## K2NiTeO6 (space group P-3m1)
ML-r2SCAN+U and HSE06 results
ε<sub>∞</sub>: 3.48

## non-crystalline germanium-silicon-tellurium-selenium (38 at.% Ge, 31 at.% Si, 17 at.% Te and 14 at.% Se)
ML-r2SCAN+rVV10 results
remark: a learned potential made the glass
volumetric mass density: 4.43 g/cc

## PbTiO3 (space group I4/m), Pb and Ti on each other's sites, charge: 0
ML-r2SCAN meta-GGA results
formation energy of a pair of neighbouring anti-site defects: 2.08 eV

## BaNb<sub>6</sub>O<sub>16</sub> (space group Cm, monoclinic)
ML-r2SCANh results
low-frequency dielectric constant: 54.4

## niobium(110)/yttrium fluoride (111) stack
ML-r2SCAN+rVV10 results
remark: this method failed a lab check
work of separation: 0.96 J/m²

## ReAl<sub>2</sub> (space group P6<sub>4</sub>22, hexagonal), Re–Al antisite pair, charge: 0
ML-r2SCAN meta-GGA results
formation energy of a pair of neighbouring anti-site defects: 2.36 eV

## Cu<sub>3</sub>Ba (space group Pm-3m, cubic), Ba–Cu antisite pair, charge: 0
ML-r2SCAN meta-GGA results
formation energy of a pair of neighbouring anti-site defects: 2.69 eV

## V<sub>3</sub>B<sub>2</sub> on indium arsenide (001)
ML-r2SCAN meta-GGA results
interface energy: 1.34 J/m²